Properties predicted by machine learning for materials that may not exist (not simulated directly)

[ML-r2SCAN] Ti solute in Ta at 800 K: free energy of grain boundary segregation = -0.40 eV
[ML-r2SCAN] amorphous Co57Ti43 oxide (remark: a learned potential made the glass): static k value = 20.8